Rough figures, taken from calculations and perturbed at random.

Estimated E_seg per defect for the Cu Σ3(112) grain boundary with P substituted at the loose site (approximate r2SCAN): 0.02 eV.
As for the interface of InGaAs (In fraction 0.3125) with AlGaAs (Al fraction 0.1875), coherently strained to (001)-oriented GaAs, the valence-band offset (In0.3125Ga0.6875As minus Al0.1875Ga0.8125As) with approximate HSE06+SOC comes out at 0.40 eV.
The approximate r2SCAN data give the charge-state transition level (+1/0) referenced to the VBM for As on N's site next to Cd on Ga's site in wurtzite GaN (P63mc) (remark: As_N–Cd_Ga can rearrange into a lower defect) as about 0.0 eV.
The approximate r2SCAN value of the charge-state transition level (0/-1) referenced to the VBM for a vacancy–tantalum defect pair (v_Hf–Ta_Hf) in HZO (#7, an ordered alloy) (remark: the host may rearrange around Ta_Hf–v_Hf(0)) is about 0.28 eV.
Question: For B_i diffusion in aluminum arsenide (q=+1), what is the migration barrier in all three dimensions in approximate r2SCAN? Answer: 0.30 eV.
If you need the charge-state transition level (+1/0) referenced to the VBM for a vacancy–yttrium defect pair (v_O–Y_Hf) in HZO (#7, an ordered alloy), approximate r2SCAN gives 2.89 eV.
